Estimates from a network trained on simulations for real and hypothetical materials (not calculations):

When a Ni₃S₂(101̄1)/YScO₃(100) junction is calculated with ML-r2SCAN+rVV10 (remark: this method failed a lab check), the work of separation is 1.04 J/m².
We ran ML-r2SCAN+rVV10 on P63/mmc Mo2GaC(0001) on C2/m AlWO4(20-1) (remark: this method failed a lab check) and found that its work of separation is 2.30 J/m².
We ran ML-r2SCAN+rVV10 on Pm-3m Ni3Ge(100) on Pnma MoO3(100) (remark: this method failed a lab check) and found that its work of separation is 1.63 J/m².
When a MnAs(101̄0)/Si(100) junction, lattice match 2 is calculated with ML-r2SCAN+rVV10 (remark: this method failed a lab check), the work of separation is 1.74 J/m².
When a hexagonal C(0001)/SmSF(001) junction is calculated with ML-r2SCAN+rVV10 (remark: this method failed a lab check), the work of separation is 0.29 J/m².
When a NiPS₃(001)/ZrRu(110) junction is calculated with ML-r2SCAN+rVV10 (remark: this method failed a lab check), the work of separation is 2.15 J/m².
We ran ML-r2SCAN+rVV10 on a BaMg₂Bi₂(0001)/Ca₂ZnN₂(001) junction (remark: this method failed a lab check) and found that its work of separation is 1.02 J/m².
We ran ML-r2SCAN+rVV10 on a hexagonal BN(0001)/Bi(011̄2) junction (remark: this method failed a lab check) and found that its work of separation is 0.34 J/m².
When a Ca₂Ge(001)/RuO₂(110) junction is calculated with ML-r2SCAN+rVV10 (remark: this method failed a lab check), the work of separation is 2.82 J/m².
When a K₂PtS₂(013)/trigonal La₂O₃(0001) junction is calculated with ML-r2SCAN+rVV10 (remark: this method failed a lab check), the work of separation is 0.59 J/m².
We ran ML-r2SCAN+rVV10 on a MoSe₂(0001)/cubic LaAlO₃(110) junction (remark: this method failed a lab check) and found that its work of separation is 0.39 J/m².
When an In(001)/NbAs(001) junction is calculated with ML-r2SCAN+rVV10 (remark: this method failed a lab check), the work of separation is 2.97 J/m².
When an InSb(100)/ZnAl₂S₄(110) junction is calculated with ML-r2SCAN+rVV10 (remark: this method failed a lab check), the work of separation is 0.47 J/m².
When a ZrIr₃(100)/BeF₂(101̄1) junction is calculated with ML-r2SCAN+rVV10 (remark: this method failed a lab check), the work of separation is 1.07 J/m².
When a Rb₂S₃(100)/cubic TaN(100) junction is calculated with ML-r2SCAN+rVV10 (remark: this method failed a lab check), the work of separation is 1.15 J/m².
We ran ML-r2SCAN+rVV10 on a Mo₅Si₃(101)/AlP(110) junction (remark: this method failed a lab check) and found that its work of separation is 2.43 J/m².
We ran ML-r2SCAN+rVV10 on P-3m1 Ni2In3(10-10) on I41md NbP(001) (remark: this method failed a lab check) and found that its work of separation is 3.32 J/m².
When a hexagonal MoTe₂(0001)/ScAl₃N₄(010) [wurtzite (11-20)] junction is calculated with ML-r2SCAN+rVV10 (remark: this method failed a lab check), the work of separation is 0.43 J/m².
We ran ML-r2SCAN+rVV10 on a V(110)/ZnCl₂(110) junction (remark: this method failed a lab check) and found that its work of separation is 1.73 J/m².
We ran ML-r2SCAN+rVV10 on a ZrH₂(112)/CaMg₂Bi₂(0001) junction (remark: this method failed a lab check) and found that its work of separation is 1.24 J/m².
When a NiSi(011)/hexagonal CuAlO₂(101̄0) junction is calculated with ML-r2SCAN+rVV10 (remark: this method failed a lab check), the work of separation is 1.31 J/m².
When a HfTe₂(0001)/CuGaSe₂(101) junction is calculated with ML-r2SCAN+rVV10 (remark: this method failed a lab check), the work of separation is 0.20 J/m².
When a ZrB₂(101̄1)/RuP₂(010) junction is calculated with ML-r2SCAN+rVV10 (remark: this method failed a lab check), the work of separation is 2.61 J/m².
When a BiOI(001)/NaI(100) junction is calculated with ML-r2SCAN+rVV10 (remark: this method failed a lab check), the work of separation is 0.22 J/m².